# Values estimated by a neural network for real and hypothetical materials (not first-principles results)

hexagonal NbN(10-10)/cubic GaN(110) interface / ML-r2SCAN+rVV10 (remark: this method failed a lab check) / work of separation: 1.31 J/m2